Rough figures, taken from calculations and perturbed at random.

The predicted Em along [0 0 1] for C migration by the interstitial mechanism in Ru (P63/mmc, hcp), using approximate r²SCAN, is 1.54 eV.
For Be migration by the interstitial mechanism in SnO2 (P42/mnm, rutile, charge +2), the Em along [0 0 1] expected from approximate r²SCAN is 0.90 eV.
Modelling interstitial Fe diffusion in hexagonal lanthanum(III) oxide (P-3m1, No. 164, charge state +3, unpaired electrons: 5) (remark: The lowest form's or the saddle's largest moves, in the smaller cell and then in HSE06, add up to over 0.8 Å, so HSE06's value is less sure) with approximate r²SCAN, one finds that the energy barrier for migration within the (0 0 1) plane is about 0.56 eV.
Modelling Si migration by the interstitial mechanism in AlAs (F-43m, zinc-blende, charge 0) (remark: At the highest saddle the closed shell isn't the lowest electronic state; If the spin changes on the way, to 2 unpaired electrons, the barrier in r2SCAN could be as low as 0.52 eV) with approximate r²SCAN, one finds that the energy barrier for three-dimensional migration is about 0.20 eV.
Approximate HSE06 | interstitial Ta diffusion in zincblende zinc(II) sulfide (F-43m, No. 216, charge state +4, unpaired electrons: 1) (remark: In r2SCAN a form with the displaced host atom further from the guest, or the host further rearranged, lies up to 0.2 eV below the lowest compact form) | energy barrier for three-dimensional migration | about 0.84 eV
